Q: What does ML-r2SCAN+rVV10 give for RbInAl2I8 [R-3]?
A: The c-axis hole effective mass is 4.0 m_e.

Task: estimate the ML-r2SCAN+rVV10 result for triclinic Na$_{3}$Sc$_{2}$U$_{2}$SnTe$_{6}$S$_{3}$ [P$\bar{1}$].
Answer: c-axis hole effective mass 4.2 m_e

Q: What does ML-r2SCAN+rVV10 give for Cs4AuCl3 [Cmmm]?
A: The c-axis hole effective mass is 2.14 m_e.

Task: estimate the ML-DFT (r2SCAN) result for orthorhombic Li$_{2}$(CH$_{3}$BH$_{3}$)(BH$_{4}$)$_{2}$ [Pnma].
Answer: c-axis hole effective mass 8.3 m_e